Estimates, from a fitted model

For each compound: ML-estimated Debye temperature [K]; ML-estimated average atomic volume [Å³ per atom]; ML-estimated bulk modulus B [GPa]; ML-estimated total thermal conductivity [W m⁻¹ K⁻¹]
Ni2C0.94O0.06: 430 9.3 218 21.9
lanthanum molybdenum oxide (LaMo6O12): 480 11.7 181 4.52
Ti-In-Rh compound TiInRh4: 320 14.9 205 14.6
hafnium vanadium tantalum nitride (HfVTaN3): 520 10.5 284 11.8
lutetium iron silicide (Lu2FeSi8): 460 16.0 115 11.9
OSb: 250 18.1 37.7 3.54
Zr-Co-Au compound Zr2CoAu: 260 18.0 141 17.1
Sb2Pd3S2: 190 19.5 76 10.0